- RuCdO3 in No. 62: ML-HSE06, on the structure from r2SCANh ion-clamped dielectric constant from the HSE06 hybrid functional 8.8
- CuAgBaGeSe4 in No. 82: ML-r²SCAN high-frequency relative permittivity 8.1
- CsMg3InSb6 in P1: ML-r²SCAN high-frequency relative permittivity 10.2
- In2Zn3Mg3La2As8 in No. 2: ML-r2SCAN and r2SCAN+rVV10 high-frequency relative permittivity 12.5
- ScFeLi2O4 in No. 119: ML-HSE06, on the structure from r2SCAN+U high-frequency relative permittivity 4.39
- V2ZrSe4 in No. 8: ML-r2SCAN and r2SCAN+rVV10 high-frequency relative permittivity 12.1
- Lu2Ca4O9 in No. 165: ML-r²SCAN high-frequency relative permittivity 3.59
- KSbB2O6 in Pmn21: ML-HSE high-frequency relative permittivity 2.65
- KBr in P63/mmc: ML-r²SCAN r2SCAN electronic dielectric constant 2.44
- CoScO3 in No. 62: ML-HSE high-frequency relative permittivity 5.96
- SbSeCl in No. 12: ML-HSE high-frequency relative permittivity 7.19
- Sn2Zn2BaO7 in No. 139: ML-r²SCAN high-frequency relative permittivity 4.29
- Ba3MgTe4 in No. 121: ML-r²SCAN high-frequency relative permittivity 5.32
- In5ZnPO7 in No. 63: ML-r²SCAN high-frequency relative permittivity 5.48
- AlNiRb2F7 in No. 74: ML-HSE high-frequency relative permittivity 2.07
- K2NaFeSe3 in Cmme: ML-r2SCAN+U and HSE06 high-frequency relative permittivity 4.27